FrRb2As [Fm-3m], Ba on Rb's site by ML-DD-RSH-CAM (remark: further charges may be stable) => E(+/0) - E_VBM 1.56 eV
BiB3O6 [P21/c, No. 14], Ga_B by ML-DD-RSH-CAM (remark: further charges may be stable) => E(+/0) - E_VBM 1.24 eV
ScTaO4 [P2/c, No. 13], Zr_Sc by ML-r²SCAN with HSE06 band edges (remark: further charges may be stable) => E(+/0) - E_VBM 5.14 eV
CNAS (Ca3Al3NbSi2O14), Cl_O by ML-DD-RSH-CAM (remark: further charges may be stable) => E(+/0) - E_VBM 5.66 eV
InSiSe3 [P-31m, No. 162], As_Se by ML-HSE06 (remark: further charges may be stable) => E(+/0) - E_VBM 0.43 eV
HgP [C2/m, No. 12], Hg_i by ML-r²SCAN+rVV10 with HSE06 band edges (remark: further charges may be stable) => E(+/0) - E_VBM 0.61 eV
P2O5 [Pnma, No. 62], Cl_O by ML-HSE06 (remark: further charges may be stable) => E(+/0) - E_VBM 4.69 eV
CaSc2S4 [Pnma, No. 62], Y_Ca by ML-r²SCAN with HSE06 band edges (remark: further charges may be stable) => E(+/0) - E_VBM 2.24 eV
BAl2Sb3 [Cc, No. 9], Sb_B by ML-DD-RSH-CAM (remark: further charges may be stable) => E(+/0) - E_VBM 0.89 eV
Cd8TeS7 [F-43m], interstitial Te by ML-r²SCAN with HSE06 band edges (remark: further charges may be stable) => E(+/0) - E_VBM 0.56 eV
Ba3Sc4O9 [R-3m, No. 166], Pd_Sc by ML-r²SCAN with HSE06 band edges (remark: further charges may be stable) => E(+/0) - E_VBM 2.00 eV
TiSiGe4O12 [P1], Ge vacancy by ML-r²SCAN with HSE06 band edges (remark: further charges may be stable) => E(+/0) - E_VBM 1.83 eV
Cu3Sn3AuSO6 [Pm], Mg on Cu's site by ML-HSE06 (remark: further charges may be stable) => E(+/0) - E_VBM 1.18 eV
ZnGa2O4 [Fd-3m, No. 227], Cl_O by ML-r²SCAN with HSE06 band edges (remark: further charges may be stable) => E(+/0) - E_VBM 4.40 eV
CaF2 [Pbcn], F vacancy by ML-r²SCAN with HSE06 band edges (remark: further charges may be stable) => E(+/0) - E_VBM 7.46 eV
GaN [P63mc, No. 186], Si_N by ML-DD-RSH-CAM (remark: further charges may be stable) => E(+/0) - E_VBM 1.56 eV